Surrogate-model predictions

## NbB(111) [Cmcm] on a LaZn(111) [Pm-3m] substrate
surrogate r²SCAN+rVV10 results
ideal work of separation: 3.02 J m-2

## Pm-3m YZn(100) on P21/m HfSe3(101)
surrogate r²SCAN+rVV10 results
remark: this method failed a lab check: work of separation
ideal work of separation: 3.52 J m-2

## Nb5Ge3(101) [I4/mcm] on a Na(110) [Im-3m] substrate
surrogate r²SCAN+rVV10 results
ideal work of separation: 1.3 J m-2

## rock salt-structured HfC(110)–Ir(111) interface
surrogate r²SCAN+rVV10 results
remark: this method has passed no lab check, and failed one on pairs that react
ideal work of separation: 4.98 J m-2